Estimates, from a fitted model

For each compound: ML-estimated bulk modulus B [gigapascals]; ML-estimated formation enthalpy [eV per atom]
Eu0.6Sr0.4Fe2As2: 56, -0.64
Fe0.74Ir0.26Si2 (Cmce, orthorhombic): 181, -0.38
La6 Mg3 O15 W1: 131, -3.41
Sc2Ga0.98Fe0.02F9: 70, -3.82
Ca0.67Mg0.34Sn1.01Fe0.01Si0.98O5: 124, -2.79
Ni1 V1 Zn1: 157, -0.18
K1 P3: 14.5, -0.31
Ni0.6Rh0.4: 215, 0.00